Estimated by a model fitted to DFT

## monoclinic HfO2 (P21/c), Nb occupying one Hf site and the Ni interstitial side by side
ML-HSE06 results
binding energy at E_F = the host's own trapped hole's level: -1.26 eV

## α-Al2O3 (R-3c), interstitial Cu beside a C_Al substitution
ML-estimated HSE06 results
neutral binding energy: 5.49 eV

## Si-I, Ag replacing a Si atom next to substitutional N on the Si sublattice
ML-predicted HSE06 results
charge-conserving binding energy for Ag_Si(-1) + N_Si(0) → Ag_Si–N_Si(-1): 2 eV

## 3C-SiC, As on Si's site next to Pd on C's site
ML-predicted HSE06 results
binding energy (positive if they attract) (As_Si(+1) + Pd_C(-1) → As_Si–Pd_C(0)): 1.18 eV